# Surrogate-model predictions for real and hypothetical materials (not calculations)

## BaScAsH2 [Cmcm, #63]
ML-r2SCAN meta-GGA results
formation energy: -1.03 eV/atom

## ScZr4Pt5Sn5 [R3m, #160]
ML-r2SCAN meta-GGA results
formation energy: -1.10 eV/atom

## BaFe(CO3)2 [P-1]
ML-r²SCAN+U results
formation energy: -2.08 eV/atom

## Rb3AlP2 [Ibam, #72]
ML-r²SCAN+rVV10 results
formation energy: -0.61 eV/atom

## Cu2SeS [Imma]
ML-r²SCAN+rVV10 results
formation energy: -0.18 eV/atom

## CdGa20P20S [P3, #143]
ML-r2SCAN meta-GGA results
formation energy: -0.51 eV/atom

## SiH4 [C2/c]
ML-optB86b-vdW results
formation energy: -0.02 eV/atom

## Na2Mg28BAuS32 [P1, #1]
ML-r²SCANh results
formation energy: -1.50 eV/atom

## KLiLa2O4 [Cmcm, #63]
ML-r2SCAN meta-GGA results
formation energy: -2.93 eV/atom

## Rb2CeP2S7 [C2, #5]
ML-r²SCAN+rVV10 results
formation energy: -1.23 eV/atom

## C4H3Cl2NS [Pm]
ML-r²SCAN+rVV10 results
formation energy: -0.08 eV/atom

## TiVAu [P4/nmm]
ML-r2SCAN meta-GGA results
formation energy: -0.28 eV/atom